Calculated results with some random noise added

| formula | system | functional | remark | migration barrier along [0 0 1] [eV] |
|---|---|---|---|---|
| monoclinic HfO₂ | V_Hf-mediated In_Hf diffusion, q=-5 | approximate r²SCAN | The guest and the vacancy have formal charges of one sign, so they may repel, and be kept together only by the definition | 2.96 |